Estimates, from a fitted model

Each compound, then its ML-estimated forbidden gap [eV]
MnHg(GeN2)2 | 1.73
AgGeS₂ | 2.21
PbO0.8Se0.2 | 1.43
KLi₀.₉₅TeTl₀.₀₅ (P4/nmm) | 2.56
Ca₂O₅PtSr | 2.34
ClO₄Sb₃ | 3.12
Gd₃I₄S₄Sb | 2.08
Ca₀.₈Ba₀.₂O | 5.66
MoS₀.₄₂₅Se₁.₂₇₅Te₀.₃₂ (P6₃/mmc) | 1.50
AlMn₂Sb₃Se₈ | 1.05
Cl₆Cs₆I₁₂Sn₂W | 1.28
CrSiTe₂.₇Ni₀.₃ (R-3) | 0.46
Cu3S3O10 | 3.25
Ba₂F₂O₃Ti | 3.49
Br₂H₁₅O₆Sb | 4.37
Co₄LaO₄ (I-42m) | 0.74
Bi₆Ca₉O₂₀Sn | 3.38
Bi₂S₅Te₂Ti₂ | 0.28
Li₆O₆SnSr | 5.29
GeK₂P₂S₆ | 2.42
CdGa2SiTe4.62Se1.38 | 1.70
Ba3Ta2Cd0.9Mn0.1O9 | 3.66
CrIr2I2O11 | 1.44
OsAs₁.₉₉P₀.₀₁ (Pnnm) | 0.86
La₀.₀₈In₁.₉₂Ga₃N₅ | 2.16
AgRhF6 | 1.29
S₀.₂₈Se₀.₇₂ | 2.05
I₆Li₂Te | 1.67
Cs₁.₉₉Rb₀.₀₁PbI₄Cl₂ | 1.73
SrLaFe0.9V0.1O4 | 2.31
Sn₀.₁₉TePb₀.₈₁ | 0.12
Pb₀.₈₂Sr₀.₁₈S | 1.18